Estimated by a model fitted to DFT

interface between Ce(001) and HfO2(−111) (baddeleyite type) by estimated r²SCAN+rVV10 (remark: this method failed a lab check: a work of adhesion's change between two substrates) → W_sep 1.83 J/m^2
Fddd TiGe2(010) on P21/c As2Se3(010) by estimated r²SCAN+rVV10 (remark: this method failed a lab check: work of separation) → W_sep 0.53 J/m^2
hexagonal BN(0001) with a monoclinic BiVO4(110) overlayer by estimated r²SCAN+rVV10 → W_sep 0.34 J/m^2
Fm-3m ThGe(100) on Fd-3m NdPt2(100) by estimated r²SCAN+rVV10 → W_sep 2.62 J/m^2
hexagonal WSe2(0001) with a rhombohedral CaPtF6(01-12) overlayer by estimated r²SCAN+rVV10 → W_sep 0.23 J/m^2
monoclinic ZrTe3(001) with a cubic Fe(110) overlayer by estimated r²SCAN+rVV10 → W_sep 1.67 J/m^2
tetragonal Nb3B2(100) with a cubic Yb(110) overlayer by estimated r²SCAN+rVV10 → W_sep 2.22 J/m^2
rhombohedral PdCoO2(01-12) with a tetragonal Ta2B(101) overlayer by estimated r²SCAN+rVV10 → W_sep 3.72 J/m^2
interface between Ba(110) and Sn-terminated 211 MAX-type Ti2SnC(0001) by estimated r²SCAN+rVV10 (remark: this method has passed no lab check, and failed one on pairs that react) → W_sep 2.06 J/m^2
tetragonal WO3(001) with an ilmenite-type CaSnO3(10-14) overlayer by estimated r²SCAN+rVV10 → W_sep 0.76 J/m^2
Fm-3m HfO2(110) on I4/mmm Ba2ZrS4(001) by estimated r²SCAN+rVV10 → W_sep 0.67 J/m^2
cubic HfPdSn(100) with a cubic CdSe(100) overlayer by estimated r²SCAN+rVV10 → W_sep 1.9 J/m^2
interface between Cr(110) and MnP-type NiSi(210) by estimated r²SCAN+rVV10 (remark: this method has passed no lab check, and failed one on pairs that react) → W_sep 3.67 J/m^2
fcc Al(110) with a hexagonal Sr(10-11) overlayer by estimated r²SCAN+rVV10 → W_sep 1.68 J/m^2
fcc Ag(111) with a cubic TiN(100) overlayer by estimated r²SCAN+rVV10 → W_sep 1.3 J/m^2
Im-3m W(100) on Pm-3m MgAu(111) by estimated r²SCAN+rVV10 → W_sep 3.31 J/m^2
α-Ti3AlC2(0001) with a rhombohedral NiS(11-20) overlayer by estimated r²SCAN+rVV10 → W_sep 4.08 J/m^2
zircon-type NbBO4(100) with a hexagonal Pd2Si(0001) overlayer by estimated r²SCAN+rVV10 (remark: this method failed a lab check: work of separation) → W_sep 1.25 J/m^2
tetragonal AgAuF4(100) with a rhombohedral LiCoO2(10-14) overlayer by estimated r²SCAN+rVV10 → W_sep 1.15 J/m^2
trigonal Sm2O2S(0001) with a trigonal Pd3P2S8(0001) overlayer by estimated r²SCAN+rVV10 → W_sep 0.26 J/m^2
interface between V(110) and Ta-terminated ε-Fe2N-type Ta2N(10−11) by estimated r²SCAN+rVV10 (remark: this method has passed no lab check, and failed one on pairs that react) → W_sep 5.08 J/m^2
tetragonal CoGa3(100) with a hexagonal AuSn(10-11) overlayer by estimated r²SCAN+rVV10 → W_sep 1.8 J/m^2
tetragonal Cu2HgSiTe4(001) with a bcc Mo(110) overlayer by estimated r²SCAN+rVV10 (remark: this method failed a lab check: work of separation) → W_sep 2.54 J/m^2
δ-NbN(100) with a hexagonal NbSe2(0001) overlayer by estimated r²SCAN+rVV10 → W_sep 1.7 J/m^2
orthorhombic NiGe(011) with a rhombohedral PdCoO2(01-12) overlayer by estimated r²SCAN+rVV10 → W_sep 1.71 J/m^2
Ti(0001) on TaC(110) (rock salt structure) by estimated r²SCAN+rVV10 (remark: this method has passed no lab check, and failed one on pairs that react) → W_sep 5.8 J/m^2
cubic CuI(100) with a trigonal Ag2F(01-11) overlayer by estimated r²SCAN+rVV10 (remark: this method failed a lab check: work of separation) → W_sep 0.56 J/m^2
L12 NbIr3(111) with a hexagonal WN(10-10) overlayer by estimated r²SCAN+rVV10 → W_sep 2.39 J/m^2
rock-salt CdO(100) with a pyrochlore La2Sn2O7(100) overlayer by estimated r²SCAN+rVV10 → W_sep 1.12 J/m^2
WC-type MoP(10-11) with a hexagonal Cr2AlC(0001) overlayer by estimated r²SCAN+rVV10 → W_sep 4.88 J/m^2
hexagonal WB2(0001) with a tetragonal CuAl2(101) overlayer by estimated r²SCAN+rVV10 → W_sep 4.2 J/m^2
fcc Cu(100) with a cubic HoTl(110) overlayer by estimated r²SCAN+rVV10 → W_sep 2.66 J/m^2